Machine-learning estimates, not calculations

wurtzite GaN, single Hf atom replacing Ga next to substitutional C on the Ga site
functional: ML-predicted HSE06
remark: shallow levels aren't counted
transition level above valence band (+2/+1): 2.68 eV

Cu2O in Pn-3m, N_O-Sr_Cu pair
functional: ML-predicted HSE06
remark: shallow levels aren't counted
(+1/0) level measured from the valence band maximum: 0.18 eV

diamond (C), single O atom replacing C paired with one Fe atom in an interstitial position at nearest-neighbour distance
functional: estimated HSE06
remark: shallow levels aren't counted
thermodynamic charge transition level (+2/+1) from the valence band: 0.44 eV

wurtzite ZnO, Fe on Zn's site next to S on O's site
functional: surrogate HSE06
remark: shallow levels aren't counted
(+2/+1) level measured from the valence band maximum: 0.06 eV

ZnTe in F-43m, F on Te's site next to a vacancy of Te
functional: ML-predicted HSE06
remark: shallow levels aren't counted
+1/-1 level, VBM-referenced: 1.58 eV

α-Al2O3, Be atom occupying an Al site next to substitutional Be on the Al sublattice
functional: surrogate HSE06
remark: shallow levels aren't counted
location of ε(0/-1) above the valence band edge: 1.63 eV

monoclinic ZrO2, Mg replacing a Zr atom next to Se in place of one O atom
functional: ML-predicted HSE06
remark: shallow levels aren't counted
position of the +4/+2 level above the VBM: 0.88 eV

hexagonal La2O3 in P-3m1, vacancy of O next to interstitial Mn
functional: surrogate HSE06
remark: shallow levels aren't counted
transition level above valence band (-1/-2): 4.99 eV